Approximate values: calculated results with some random noise added.

Approximate HSE06 + SOC | Si0.34375Ge0.65625/Si0.6875Ge0.1875Sn0.125 on Ge(110) | valence band step from Si0.6875Ge0.1875Sn0.125 to Si0.34375Ge0.65625 | 0.05 eV
Checked the approximate HSE06 + SOC valence band step from MgS0.5Se0.5 to Hg0.0625Zn0.5Cd0.4375Se for the Hg0.0625Zn0.5Cd0.4375Se/MgS0.5Se0.5 heterojunction, pseudomorphic on GaAs(110) and got 1.18 eV.
For a system consisting of the Mg0.125Cd0.0625Zn0.8125O/Mg0.0625Zn0.9375O heterojunction, pseudomorphic on Mg0.0625Zn0.9375O(0001) (remark: this method failed a lab check: barrier for holes), the approximate HSE06 + SOC valence band step from Mg0.0625Zn0.9375O to Mg0.125Cd0.0625Zn0.8125O is 0.02 eV.
For Si0.875Sn0.125/Ge on Ge(110), the valence band step from Ge to Si0.875Sn0.125 expected from approximate HSE06 + SOC is about -0.29 eV.
The approximate dielectric-dependent hybrid + SOC value of the valence band step from BiAlO3 to Y0.5Bi0.5AlO3 for Y0.5Bi0.5AlO3/BiAlO3 on BiAlO3(001) is about -0.3 eV.
The approximate HSE06 + SOC prediction for the valence band step from GaSb to Cd0.75Mg0.25Se0.6875Te0.3125 of the Cd0.75Mg0.25Se0.6875Te0.3125/GaSb heterojunction, pseudomorphic on GaSb(110) is about -1.37 eV.
The entry for the Zn0.4375Mg0.5625Se0.3125Te0.6875/InAs0.25P0.4375Sb0.3125 heterojunction, pseudomorphic on GaSb(110) records the approximate HSE06 + SOC valence band step from InAs0.25P0.4375Sb0.3125 to Zn0.4375Mg0.5625Se0.3125Te0.6875 as about -0.9 eV.
The approximate HSE06 + SOC prediction for the valence band step from CdTe to Hg0.3125Cd0.6875Te of the Hg0.3125Cd0.6875Te/CdTe heterojunction, pseudomorphic on CdTe(001) is 0.2 eV.
The predicted valence band step from Al0.375Ga0.625As to GaAs for GaAs/Al0.375Ga0.625As on GaAs(110), using approximate HSE06 + SOC, is 0.23 eV.
For the Zn0.4375Cd0.5625S/ZnSe heterojunction, pseudomorphic on GaAs(001), the valence band step from ZnSe to Zn0.4375Cd0.5625S expected from approximate HSE06 + SOC is -0.4 eV.
The approximate HSE06 + SOC valence band step from GaAs0.25Sb0.75 to GaAs0.375Sb0.625 for the GaAs0.375Sb0.625/GaAs0.25Sb0.75 heterojunction, pseudomorphic on InP(001) is -0.1 eV.
The approximate HSE06 + SOC number for the valence band step from Al0.75Ga0.25N to Al0.5625Ga0.4375N of Al0.5625Ga0.4375N/Al0.75Ga0.25N on Al0.75Ga0.25N(0001) (remark: this method failed a lab check: barrier for holes) is about 0.30 eV.
Method: approximate HSE06 + SOC; property: valence band step from In0.6875Al0.3125As to AlAs0.5Sb0.5; structure: the AlAs0.5Sb0.5/In0.6875Al0.3125As heterojunction, pseudomorphic on InP(001); value: -0.01 eV.
[approximate dielectric-dependent hybrid + SOC] The valence band step from β-Al0.25Ga1.75O3 to β-In0.25Ga1.75O3 for the β-In0.25Ga1.75O3/β-Al0.25Ga1.75O3 heterojunction, pseudomorphic on β-In0.25Ga1.75O3(010) (remark: this method failed a lab check: barrier for holes) is about -0.3 eV.
Method: approximate HSE06 + SOC; property: valence band step from In0.25Al0.75P to Al0.625Ga0.375As; structure: the Al0.625Ga0.375As/In0.25Al0.75P heterojunction, pseudomorphic on GaAs(001); value: about 0.43 eV.
